# Output of a DFT surrogate for real and hypothetical materials

Calculations on Ta₃Ge₂ (No. 12) with ML-r2SCAN, quasi-harmonic to first order yield an αV/3 at room temperature (r2SCAN) of 7.3 ppm/K.

Calculations on La12Zr2Ga6N5 (P4/mmm) with ML-r2SCAN yield an average linear thermal expansion coefficient at room temperature of 9.9 ppm/K.

Calculations on Ba₂Sn₂Bi (No. 65) with ML-r2SCAN+rVV10 yield an average linear thermal expansion coefficient at room temperature of 17.1 ppm/K.

With ML-r2SCAN, quasi-harmonic to first order, we obtain for CdTi₂O₅ (No. 63) an αV/3 at room temperature (r2SCAN) of 5.1 ppm/K.

With ML-r2SCAN+rVV10, we obtain for Na2Li4S3 (P63/mmc) an average linear thermal expansion coefficient at room temperature of 25.0 ppm/K.

Calculations on Al8Pt4Fe (Fd-3m) with ML-r2SCAN yield an average linear thermal expansion coefficient at room temperature of 8.7 ppm/K.

Calculations on Sc₃ZnN (No. 221) with ML-r2SCAN yield an average linear thermal expansion coefficient at room temperature of 8.6 ppm/K.

With ML-r2SCAN, we obtain for ZrCuGe₂ (No. 129) an average linear thermal expansion coefficient at room temperature of 11.3 ppm/K.